Machine-learning estimates, not calculations

formula; theory; remark; ideal work of separation [J m-2]
film of MoC(11-20) (P-6m2) on LaGaO3(001) (Pnma); ML-estimated r2SCAN+rVV10; this method failed a lab check: work of separation; 1.63
film of Ti9Se2(010) (Pbam) on YPd3(110) (Pm-3m); ML-estimated r2SCAN+rVV10; -; 2.99
film of NbRu(111) (P4/mmm) on TaNi2(110) (I4/mmm); ML-estimated r2SCAN+rVV10; -; 4.93
film of ThN(111) (Fm-3m) on Ta(110) (Im-3m); ML-estimated r2SCAN+rVV10; -; 3.38
Fm-3m Yb(110) on I41/amd YSi2(103); ML-estimated r2SCAN+rVV10; -; 1.86
film of CdTe(110) (F-43m) on Ag2SiS3(001) (P21/c); ML-estimated r2SCAN+rVV10; -; 0.32
film of ZrRh3(100) (Pm-3m) on TiAl3(001) (I4/mmm); ML-estimated r2SCAN+rVV10; -; 6.31
Pnma Ir3Si4(100) on Pmc21 AlInN2(100) [wurtzite (11-20)]; ML-estimated r2SCAN+rVV10; this method failed a lab check: work of separation; 2.92
P63/mmc Os(0001) on P42/mnm TaO2(100); ML-estimated r2SCAN+rVV10; -; 2.35
C2/m Nb6C5(11-1) on Cmce CoGe2(110); ML-estimated r2SCAN+rVV10; -; 3.5
film of Cu(100) (Fm-3m) on Cr3C2(101) (Pnma); ML-estimated r2SCAN+rVV10; -; 3.39
Zn(0001) on a rock salt-type ZrC(001) substrate; ML-estimated r2SCAN+rVV10; this method has passed no lab check, and failed one on pairs that react; 1.79
film of YPd3(100) (Pm-3m) on CdSe(100) (F-43m); ML-estimated r2SCAN+rVV10; this method failed a lab check: work of separation; 1.68
film of TaC(100) (Fm-3m) on Ir3Si(101) (I4/mcm); ML-estimated r2SCAN+rVV10; -; 3.42
film of Co2B(101) (I4/mcm) on Y2C(0001) (R-3m); ML-estimated r2SCAN+rVV10; -; 3.73
R-3c Al2O3(01-12) on Cmcm TlI(010); ML-estimated r2SCAN+rVV10; -; 0.53
film of Nb3B4(001) (Immm) on HgCdTe2(100) (P-4m2) [zincblende (110)]; ML-estimated r2SCAN+rVV10; this method failed a lab check: work of separation; 2.24
film of BaCO3(101) (Pnma) on CaWO4(001) (I41/a); ML-estimated r2SCAN+rVV10; -; 0.73
film of WC(10-11) (P-6m2) on Ti2N(210) (P42/mnm); ML-estimated r2SCAN+rVV10; -; 4.57
La(111) on a fluorite-type CoSi2(111) substrate; ML-estimated r2SCAN+rVV10; this method has passed no lab check, and failed one on pairs that react; 3.49
film of RbBr(100) (Fm-3m) on TiS3(001) (P21/m); ML-estimated r2SCAN+rVV10; -; 0.25
Fm-3m HfO2(111) on Cmce LaOS(110); ML-estimated r2SCAN+rVV10; -; 0.77
Pca21 HfO2(100) on P21/m TiS3(001); ML-estimated r2SCAN+rVV10; -; 0.32
Pm-3m TmIn3(100) on Pm-3m ThTe(111); ML-estimated r2SCAN+rVV10; -; 1.95